Rough figures, taken from calculations and perturbed at random

Formula & System & Theory & Remark & Result \\
\hline
sapphire (Al2O3) & 1NN complex of Cl at a site normally held by O with C on the Al sublattice & approximate HSE06 & C_Al–Cl_O can rearrange into a lower defect & binding energy of the +2 complex 0.63 eV \\
hexagonal La2O3 & nearest-neighbor pair of an O interstitial and a H_i interstitial & approximate HSE06 & - & binding energy, neutral complex from neutral partners 2.68 eV \\
wurtzite GaN & H_i interstitial beside Li replacing a Ga atom & approximate HSE06 & - & charge-conserving binding energy for Li_Ga(0) + H_i(+1) → Li_Ga–H_i(+1) 1.3 eV \\
ferroelectric orthorhombic HfO2 & F_O-V_Hf pair & approximate HSE06 & F_O–v_Hf can rearrange into a lower defect; v_Hf(-4) may not be converged; v_Hf can rearrange into a lower defect & stabilization energy of the pair in F_O(+1) + v_Hf(-4) → F_O–v_Hf(-3) 1.74 eV \\